Values estimated by a neural network for possibly hypothetical materials (not first-principles results)

Ag(001)/rock salt-structured LiCl(110) by ML-r2SCAN+rVV10 with HSE06 band edges => electron barrier height 3.73 eV
Pd(001)/wurtzite-structured AlN(10−10) by ML-r2SCAN+rVV10 with HSE06 band edges => electron barrier height 3.61 eV
CoAl(110)/lithiophosphate-structured Li3PO4(010) by ML-r2SCAN+rVV10 with HSE06 band edges => electron barrier height 4.24 eV
Pd(001)/rock salt-structured MgO(110) by ML-r2SCAN+rVV10 with HSE06 band edges => electron barrier height 3.63 eV
Pt3Sn(111)/orthorhombic perovskite-structured SrHfO3(001) by ML-r2SCAN+rVV10 with HSE06 band edges => electron barrier height 2.73 eV
Na(110) on C(001) (diamond structure) by ML-r2SCAN+rVV10 with HSE06 band edges => electron barrier height 4.00 eV
CuZn(110)/rock salt-structured KBr(110) by ML-r2SCAN+rVV10 with HSE06 band edges => electron barrier height 2.64 eV
AgMg(110)/calcite-structured MgCO3(10−14) by ML-r2SCAN+rVV10 with HSE06 band edges => electron barrier height 1.95 eV